Estimates for ideal, clean interfaces

Re(0001) on MgB-ended MgB2(10−14) (aluminium diboride structure) by ML-r²SCAN+rVV10 (remark: this method has passed no lab check, and failed one on pairs that react) → work of separation 3.3 J/m²
P-6m2 WC(11-20) on Pnma K2SO4(001) by ML-r²SCAN+rVV10 (remark: this method failed a lab check: work of separation) → work of separation 0.6 J/m²
Cmcm TiSi2(010) on P42/mnm Bi2MgO6(100) by ML-r²SCAN+rVV10 (remark: this method failed a lab check: work of separation) → work of separation 4.6 J/m²
RbLaO2(10-14) (R-3m) on a RbO(011) (Immm) substrate by ML-r²SCAN+rVV10 → work of separation 0.3 J/m²
TmIn3(111) (Pm-3m) on a Zr3AlN(001) (Cmcm) substrate by ML-r²SCAN+rVV10 → work of separation 2.6 J/m²
KBrO3(11-20) (R3m) on a RbSmS2(11-20) (R-3m) substrate by ML-r²SCAN+rVV10 → work of separation 0.7 J/m²
FeF2(001) (P42/mnm) on a HfO2(11-1) (P21/c) substrate by ML-r²SCAN+rVV10 → work of separation 1.5 J/m²
P63/mmc TiSe(10-10) on Pm-3m ZrRu(100) by ML-r²SCAN+rVV10 → work of separation 3.3 J/m²